Estimates, from a fitted model

Columns: ML-estimated thermal conductivity λ [W m⁻¹ K⁻¹]; ML-estimated compression modulus [GPa]; ML-estimated formation enthalpy per atom [eV/at.]; ML-estimated melting point [K]; ML-estimated volume per atom [Å³/atom]
InGeO3 = 17 125 -1.83 1744 13.83
GePbSe2 = 0.69 38.9 -0.41 918 26.1
silver telluride Ag2Te3 = 6.5 39.8 -0.07 740 26.9
Ti5.08Ga0.8Si1.976Al0.144 = 9 130 -0.65 2059 15.85
terbium niobium oxide Tb3NbO7 = 1.0 137 -3.63 2319 13.38
Sr2SmInSe5 (Cmc21) = 0.74 46.5 -1.79 1450 27.8
RbY(WO4)2 = 2.8 107 -2.71 1593 13.50
Tl3PO3 = 0.9 26.3 -1.41 735 19.82